Surrogate-model predictions

- α-Al2O3 (R-3c), single Be atom replacing Al in the first coordination shell of a single Be atom replacing Al: estimated HSE06 complex binding energy with E_F at the conduction band's bottom -0.5 eV
- 3C-GaP, single Zn atom replacing Ga and substitutional Mn on the Ga site on neighbouring sites: surrogate HSE06 (remark: shallow levels aren't counted) transition level above valence band (0/-1) 0.1 eV
- InGaZnO4 (P2/m), nearest-neighbour configuration of one Be atom in place of a host In atom and Ti occupying one Ga site, an ordered alloy: surrogate HSE06 binding energy (attraction positive) for Be_In(+1) + Ti_Ga(+1) → Be_In–Ti_Ga(+2) -0.1 eV
- ZrO2 (P21/c), interstitial Au atom in charge state +1, monoclinic: surrogate r2SCAN migration enthalpy 2.4 eV
- alpha-quartz SiO2 (P3221), Al_Si-Na_Si pair: ML-predicted HSE06 complex binding energy for total charge +1 1.99 eV
- anatase TiO2 (I41/amd), Nb on Ti's site next to interstitial Li: ML-HSE06 binding energy (Fermi level at the host's own trapped hole's level) -0.12 eV
- diamond (C), nearest-neighbour pair of the O-on-C substitution and Zn on the C sublattice: estimated HSE06 (remark: shallow levels aren't counted) -1/-2 ionization level above the VBM 4.1 eV
- cubic CeO2, boron at a cerium site paired with a silicon atom occupying a cerium site: ML-estimated HSE06 (remark: shallow levels aren't counted) ε(+3/+2) − E_V 0.49 eV
- monoclinic HfO2, 1NN complex of a single As atom replacing O with Ba at a site normally held by Hf: ML-predicted HSE06 (remark: shallow levels aren't counted) +3/+1 level, VBM-referenced 2.32 eV
- alpha-GaN, H_i defect and Li at an interstitial site on neighbouring sites: ML-estimated HSE06 energy released by the reaction H_i(-1) + Li_i(+1) → H_i–Li_i(0) 1.02 eV
- SiC, Sn_C-V_C pair carrying total charge -2, 3C: ML-predicted r2SCAN migration enthalpy 5.33 eV
- HfZrO4 (Pc), Lu atom occupying a Hf site paired with W substituting for Zr, an ordered alloy: estimated HSE06 energy gain upon Lu_Hf(-1) + W_Zr(-4) → Lu_Hf–W_Zr(-5) -0.33 eV